Learned estimates of DFT results for possibly hypothetical materials:

ML-r2SCAN meta-GGA run on cubic CdCeF6 (space group Fm-3m) finished: predicted E_gap = 3.15 eV
ML-r²SCAN+U run on trigonal CaMnWO6 (space group P-31c) (remark: without LO-TO splitting) finished: ω_max(Γ) = 794 cm^-1